Output of a DFT surrogate for possibly hypothetical materials:

Compound  Symmetry  Case  Theory  Remark  Transition level above valence band (0/-1) [eV]
TeCuS2  P-4  Cu vacancy  ML-DFT-HSE06  further charges may be stable  0.10